Answer: the room-temperature ML-estimated bandgap of Mo0.1Te0.9O2 is 3.10 eV.

IIRC the ML-estimated band gap of Sc₄Ba₆B₁₄O₃₃ (P1̄) is around 4.75 electron-volts.

The ML-estimated band gap E_g of Cs₀.₂₅Na₀.₇₅Cl at room temperature is 8.03 eV.

The ML-estimated band gap of Fe₂Cr₂Rb₂Ge₃Se₁₂ takes the value 1.1 eV.

entry: NaGa₀.₉₅Al₀.₀₅Ge | ML-estimated fundamental band gap | 0.46 eV

Zr₀.₉₃Se₁.₉₅O₀.₀₅ (P3̄m1) (RT): ML-estimated band gap = 1.0 electron volts

Product: CaS₀.₉₅Se₀.₀₅ (Fm3̄m)
ML-estimated energy gap: 4.34 electron volts

The ML-estimated band gap of Dy₀.₀₈La₂.₉₂InGe₀.₅S₇ is 2.30 eV at ambient temperature.

The material of interest, SnGaCaCs₂F₉, has an ML-estimated bandgap of 5.51 eV.

Sample: AuAlBr4. Known ML-estimated band gap: 4.0 eV.

The ML-estimated band gap of SiAgBiSe has a value of 1.1 eV.

Recall: the ML-estimated band gap of SiAsP3O11 is 6.81 eV.

It is well established that the ML-estimated fundamental band gap of Mn₀.₉₄Cd₀.₀₆Cl₂ is 5.1 eV.

What's the ML-estimated band gap of GaCo₀.₆Fe₀.₄O₃? It's 1.0 eV.

Ga₀.₇₁In₀.₂₉As₀.₉Sb₀.₁ shows an ML-estimated forbidden gap of around 0.86 eV.

In addition, the ML-estimated band gap of PdGdLiO₃ is 0.30 eV.